Estimates, from a fitted model

Columns: ML-estimated volume modulus [GPa]; ML-estimated thermal conductivity [W/(m K)]
NbBSb$_3$ is 85 11
cerium samarium platinum carbide Ce$_{0.02}$Sm$_{0.98}$Pt$_3$C$_{0.48}$ is 191 12
Cs2Mg(GeO3)2 is 52 1.7
CaCuAsCl is 56 2.7
BaSn$_4$Au intermetallic is 52 19
Cu$_{0.4}$Pt$_{0.6}$ intermetallic is 228 74
cerium carbide Ce$_2$C$_2$ is 88 11
ZnBiTeH$_{17}$C$_7$ is 11.6 1.7